These calculated values have been blurred a little, so none is exact

[approximate HSE06] theta-Al2O3, vacancy on the O sublattice neighboring a substitutional Mg impurity at the Al site: trap level E_t − E_v (+1/-1) = 3.83 eV
[approximate HSE06] 4H-CSi, Si-on-C antisite neighboring a substitutional B impurity at the C site: trap level E_t − E_v (+1/0) = 1.33 eV